Estimates, from a fitted model

Each compound, then its ML-estimated band gap energy [eV]
PrP2, 0.73
Sr0.3Ca0.7S, 4.32
ZnGa4As4S, 1.62
EuSiAgS4, 1.91
SmMgAsO, 2.00
monoclinic Gd2TmFeO6 (P2_1/c), 2.42
Ga0.93In0.07As0.113Sb0.887, 0.63
Cu3Mo2AsSe11, 1.05
BaSbBrO2, 3.49
NaTmSe2, 3.18
NaAg2SbS3, 2.07
CrSeBr, 1.33
Gd4Bi2PdPt4O18, 1.44
CuIn0.85Al0.15S2, 1.64
Bi2.55Sc0.45SbO7, 2.93
GdPdSbO6, 2.04